| Formula | Theory | Density [g/cm³] |
|---|---|---|
| a-Ti₀.₅₇Si₀.₄₃O₂ | an ML model of a learned potential | 3.12 |
| amorphous Ga46La26Al23Sr5 oxide | an ML model of a learned potential | 4.60 |
| a-As₀.₀₇Sb₀.₁₈S₀.₇₅ | an ML model of a learned potential | 3.16 |
| amorphous Mg69Si31 oxide | an ML model of a learned potential | 2.81 |
| a-SiAlLaOxNy (Si:Al:La = 39:37:24, O:N = 79:21) | an ML model of a learned potential | 3.83 |
| amorphous Ga73Sr14La13 oxynitride with 35% N | an ML model of a learned potential | 4.69 |
| a-SiAlTiOxNy (Si:Al:Ti = 59:28:13, O:N = 68:32) | an ML model of a learned potential | 2.79 |
| a-Ta₀.₁₁As₀.₂₈Sb₀.₃₆Te₀.₀₆S₀.₁₉ | an ML model of a learned potential | 5.32 |